Estimated by a model fitted to DFT

At the ML-predicted r²SCAN+rVV10 level, cubic CaS(100) covered by cubic ZrRu(100) (remark: this method failed a lab check: work of separation) shows a work of separation of 1.7 J/m².
According to ML-predicted r²SCAN+rVV10, cubic Ge(100) covered by tetragonal Cu$_{2}$CdSnS$_{4}$(001) has a work of separation of 0.7 J/m².
According to ML-predicted r²SCAN+rVV10, fcc Cu(100) covered by monoclinic NbTe$_{2}$(10$\bar{1}$) has a work of separation of 1.2 J/m².
At the ML-predicted r²SCAN+rVV10 level, Fm-3m Pt(110) on Fm-3m TbTe(100) shows a work of separation of 3.2 J/m².
At the ML-predicted r²SCAN+rVV10 level, Pm-3m TiTc(110) on Fm-3m CaO(100) (remark: this method failed a lab check: work of separation) shows a work of separation of 1 J/m².
According to ML-predicted r²SCAN+rVV10, R32 Ni3Se2(10-11) on C2/m CuAl(001) has a work of separation of 1.7 J/m².
According to ML-predicted r²SCAN+rVV10, orthorhombic Ba$_{2}$ZnSb$_{2}$(011) covered by rhombohedral NiS(11$\bar{2}$0) (remark: this method failed a lab check: work of separation) has a work of separation of 1.2 J/m².
At the ML-predicted r²SCAN+rVV10 level, the interface between AgMg(110) and CoSi(001) (remark: this method has passed no lab check, and failed one on pairs that react) shows a work of separation of 2.4 J/m².